Approximate values: calculated results with some random noise added.

The predicted segregation energy per point defect for the C-decorated (11-23) grain boundary of Ru (interstitial site no. 1), using approximate r²SCAN (Ansatz, on a learned potential's structure, coarse mesh), is about -1.31 eV.
The approximate r²SCAN number for the segregation energy per point defect of Cu Σ9(221) GB + C_i (site 1) + C_i (site 3) + O_Cu (loose site) + S_Cu (tight site) is -0.9 eV.
If you need the segregation energy per point defect for Ru (10-15) GB structure 2 with O_i at site 3, approximate r²SCAN gives about -2.20 eV.
Property: segregation energy per point defect; system: a (21-30) grain boundary in Ru, second form, with C in hole 1; approximate r²SCAN (Ansatz, on a learned potential's structure, mesh ang: 32) value: -1.31 eV.
Result for a (11-22) grain boundary in Ru with C in hole 1, approximate r²SCAN level, segregation energy per point defect: about -0.85 eV.
For the segregation energy per point defect for a Σ9(221) grain boundary in Ir with its roomy atom taken out, the approximate r²SCAN value is -1.0 eV.
